In place of calculations or measurements, all entries below give a machine-learned model's estimate of what the named method would yield. Some random noise has been added.

Method: ML-r2SCAN; property: relaxed work of adhesion; structure: RuAl(110)/NiGe(011) (MnP structure) with H at an areal density of 13.3 nm^-2 between film and substrate (remark: not checked against measurements); value: 1.2 J/m2.
Note that the ML-HSE06 interstitial detachment energy (cost of moving the added interstitial far from the cluster, all species neutral) for Cr at an interstitial site bound to the P3V complex in germanium is 3.7 eV.
ML-HSE06 | silicon containing Ti on the Si sublattice and the Au interstitial as nearest neighbours | pair dissociation energy (energy needed to split the neutral pair into isolated neutral defects) | about 3.1 eV
Using ML-HSE06, we find that the binding energy (drop in energy from two distant neutral defects to one neutral pair) for Sc occupying one Si site and one Ga atom in place of a host Si atom in adjacent positions in the SiGe (F-43m) lattice is 0.4 eV.
The ML-HSE06 functional places the interstitial trapping energy (energy before capture minus energy after, neutral charge states throughout) for Ge (Fd-3m) containing interstitial Fe attached to a cluster of one Be substituted next to a vacancy at 3.44 eV.
Evaluating the interface segregation energy (lowest-energy interface site minus semiconductor bulk site) for Zn substituting for Ge at the junction of Ni2Si and Ge(110) (remark: an idealized interface) with ML-r2SCAN gives -1.2 eV.
ML-HSE06 | a pair of adjacent defects in SiGe comprising Ag substituting for Ge and one Co atom in place of a host Si atom | neutral-pair binding energy | about 0.3 eV
